Surrogate-model predictions

ML-predicted r2SCAN gives the interstitial S atom, q = -2 in LaAlO3 (rhombohedral) a migration enthalpy of 1.29 eV.
ML-predicted HSE06 gives In substituting Hf and migrating via a Hf vacancy with charge -5 in HfO2 (polar orthorhombic) a migration barrier of 2.43 eV.
surrogate HSE06 predicts that a F_N substitution paired with a Hf atom occupying a Ga site in hexagonal GaN has an equilibrium binding energy at the valence band's top of -1.07 eV.
ML-estimated HSE06 predicts that Mn at a Si site beside Be substituting for C in zinc-blende SiC (remark: shallow levels aren't counted) has a thermodynamic +1/0 level above the valence band of 0.67 eV.
ML-predicted HSE06 gives the Nb interstitial [+2] in Al2O3 in R-3c (corundum) a migration barrier of 3.01 eV.
estimated HSE06 gives the N_O substitutional defect immediately neighbouring Ti on the Hf sublattice in hafnon (HfSiO4) a fixed-charge binding energy for N_O(-1) + Ti_Hf(0) → N_O–Ti_Hf(-1) of 0.47 eV.
ML-HSE06 gives Si on Hf's site next to interstitial Cu in Hf0.5Zr0.5O2 in hafnia's polar orthorhombic form, with Hf and Zr in alternate (001) planes (remark: shallow levels aren't counted) a +2/+1 thermodynamic level below the CBM of 3.08 eV.
surrogate HSE06 predicts that a single O vacancy and substitutional Se on the O site on neighbouring sites in low quartz (SiO2) has a fixed-charge binding energy for Se_O(0) + v_O(-1) + e⁻ → Se_O–v_O(-2) of 1.07 eV.
estimated HSE06 gives the nearest-neighbour pair of substitutional Y on the Al site and Ta occupying one Al site in 2H-AlN (remark: shallow levels aren't counted) a +2/+1 level below the conduction band minimum of 2.16 eV.
ML-predicted HSE06 gives an interstitial F atom adjacent to a single Cl interstitial in c-Si a binding energy associated with Cl_i(+1) + F_i(-1) → Cl_i–F_i(0) of 1.34 eV.
ML-predicted HSE06 predicts that Mo on Zr's site next to Ti on Zr's site in monoclinic ZrO2 (remark: shallow levels aren't counted) has a transition level for +2/+1 relative to the VBM of 2.81 eV.
ML-estimated HSE06 gives P on Ge's site next to interstitial N in germanium a stabilization energy of the pair in P_Ge(+1) + N_i(0) → P_Ge–N_i(+1) of 0.42 eV.
ML-HSE06 gives the Ga_Si-K_i complex in zinc-blende SiGe in F-43m (an ordered alloy) a binding energy of the 0 complex of 0.45 eV.
surrogate r2SCAN gives Ru_i in the +3 charge state in BeO in P63mc (wurtzite) a diffusion barrier of 2.32 eV.
ML-predicted r2SCAN predicts that interstitially diffusing Co, q = +3 in rutile GeO2 has a migration energy of 2.21 eV.
ML-HSE06 gives a nearest-neighbor pair of interstitial manganese and substitutional germanium on the yttrium sublattice in bixbyite Y2O3 (remark: shallow levels aren't counted) a ε(-1/-2) − E_V of 4.87 eV.
estimated HSE06 gives a complex of Mo in place of one Ce atom and a Cu interstitial in fluorite CeO2 (remark: shallow levels aren't counted) a ε(+1/0) above the valence band maximum of 3.03 eV.
ML-predicted HSE06 gives a La atom occupying a Zn site next to a F interstitial in wurtzite ZnO (remark: shallow levels aren't counted) a thermodynamic +1/0 level above the valence band of 0.12 eV.
ML-predicted HSE06 predicts that C on O's site next to Ge on Ga's site in β-Ga2O3 has a binding energy (positive if they attract) (C_O(-1) + Ge_Ga(+1) → C_O–Ge_Ga(0)) of 0.9 eV.
estimated HSE06 gives a nearest-neighbor pair of interstitial Ni and interstitial Fe in cuprite Cu2O a pair binding energy (Fe_i(0) + Ni_i(0) → Fe_i–Ni_i(0)) of 0.2 eV.
ML-HSE06 predicts that a Lu atom occupying a W site paired with a Sc_W substitution in 2H-WS2 has an energy released by the reaction Lu_W(-1) + Sc_W(-1) → Lu_W–Sc_W(-2) of -0.43 eV.